Estimated by a model fitted to DFT

tetragonal HfSiS(001)/orthorhombic Ba$_{3}$GeO(010) stack
functional: estimated r2SCAN+rVV10
remark: this method failed a lab check: work of separation
interface separation energy: 0.78 J/m²

orthorhombic ScSi(111)/tetragonal Y$_{2}$BiO$_{2}$(001) stack
functional: estimated r2SCAN+rVV10
interface separation energy: 1.83 J/m²